Estimates for ideal, clean interfaces

Ti-ended Ti2SC (0001) (211 MAX structure)–Sr (111) interface | ML-estimated r2SCAN+rVV10 (remark: this method has passed no lab check, and failed one on pairs that react) | work of separation: 1.68 J/m²
Ca3SnO (110)/Nd2O2Se (01-11) junction | ML-estimated r2SCAN+rVV10 | work of separation: 0.77 J/m²
MgMoN2 (0001)/Ba2TiSi2O8 (100) junction | ML-estimated r2SCAN+rVV10 | work of separation: 1.59 J/m²
CuS (0001)/La2BiO2 (101) junction | ML-estimated r2SCAN+rVV10 | work of separation: 1.6 J/m²
Ir (111)/tetragonal BaTiO3 (100) junction | ML-estimated r2SCAN+rVV10 (remark: this method failed a lab check: work of separation) | work of separation: 1.64 J/m²
PdHg (101)/Ba2OTe (001) junction | ML-estimated r2SCAN+rVV10 (remark: this method failed a lab check: work of separation) | work of separation: 0.73 J/m²
CoAl(110) on Y2SiO5(001) (X2 oxyorthosilicate structure) | ML-estimated r2SCAN+rVV10 (remark: this method failed a lab check: a work of adhesion's change between two substrates) | work of separation: 1.13 J/m²
LaH2 (111)/LaB6 (111) junction | ML-estimated r2SCAN+rVV10 | work of separation: 1.5 J/m²
BaO-ended BaZrO3 (001) (cubic perovskite structure)–La (111) interface | ML-estimated r2SCAN+rVV10 (remark: this method failed a lab check: a work of adhesion's change between two substrates) | work of separation: 1.09 J/m²
Al (100)/TiRe (111) junction | ML-estimated r2SCAN+rVV10 | work of separation: 4.87 J/m²
Mo3Ga (111)/PdGa (100) junction | ML-estimated r2SCAN+rVV10 | work of separation: 3.43 J/m²
LaMg3 (110)/VTc (110) junction | ML-estimated r2SCAN+rVV10 | work of separation: 3.04 J/m²
Pnma ZrGe(001) on Pm-3m SrTl(110) | ML-estimated r2SCAN+rVV10 | work of separation: 1.44 J/m²
NaF (001) (rock salt structure)–Ce (001) interface | ML-estimated r2SCAN+rVV10 (remark: this method failed a lab check: a work of adhesion's change between two substrates) | work of separation: 0.51 J/m²
Ti2O (10-10)/PdGe (011) junction | ML-estimated r2SCAN+rVV10 | work of separation: 3.38 J/m²
Zr5Ge3 (10-10)/TlBr (110) junction | ML-estimated r2SCAN+rVV10 (remark: this method failed a lab check: work of separation) | work of separation: 1.64 J/m²